## BiO(TeO4) (space group P-1), (0 1 0)-oriented surface, from the bulk band edges
ML-r2SCAN results
ionization potential: 7.38 eV

## KNaZrS3 (space group C2/c), (0 1 0)-oriented surface, from the bulk band edges
ML-HSE06 results
ionization potential: 5.02 eV

## K3CoO3 (space group P-1), (1 0 0)-oriented surface, from the bulk band edges
ML-HSE06 results
ionization potential: 3.59 eV

## HfCN2 (space group R-3m), (11-20) surface, from the bulk band edges
ML-r2SCAN results
ionization potential: 5.15 eV

## Cr2HfO5 (space group Cmc21), (110) surface, from the bulk band edges
ML-r2SCAN results
ionization potential: 5.38 eV

## Cs6Te5As4O24 (space group C2/m), (0 0 1)-oriented surface, from the bulk band edges
ML-HSE06 results
ionization potential: 5.80 eV

## LiGeTaS5 (space group P-1), (1 0 2)-oriented surface, from the bulk band edges
ML-HSE06 results
ionization potential: 6.79 eV

## LiZnGaSi3S3 (space group Pmc2_1), (0 1 0)-oriented surface, from the bulk band edges
ML-r²SCAN+rVV10 results
ionization potential: 4.17 eV

## RbFeO2 (space group R-3m), (0001)-oriented surface, from the bulk band edges
ML-HSE06 results
ionization potential: 2.22 eV

## Sr3Bi7BO21 (space group P-31m), (10-12)-oriented surface, from the bulk band edges
ML-r2SCAN results
ionization potential: 6.77 eV

## Bi2TeSe2 (space group R-3m), (0001)-oriented surface, from the bulk band edges
ML-HSE06 results
ionization potential: 5.87 eV

## Na3NbF7 (space group Cm), (0 0 1)-oriented surface, from the bulk band edges
ML-r2SCAN results
ionization potential: 3.23 eV

## BeCdS2 (space group Pna2_1), (1 0 0)-oriented surface, from the bulk band edges
ML-r²SCAN+rVV10 results
ionization potential: 6.42 eV

## MgHfN2 (space group I41/amd), (102) surface, from the bulk band edges
ML-r2SCAN results
ionization potential: 4.30 eV

## CdCr2Se4 (space group Fd-3m), (3 3 1)-oriented surface, from the bulk band edges
ML-HSE06 results
ionization potential: 5.86 eV

## Ba3Zn2O5 (space group Pbca), (0 0 1)-oriented surface, from the bulk band edges
ML-HSE06 results
ionization potential: 4.42 eV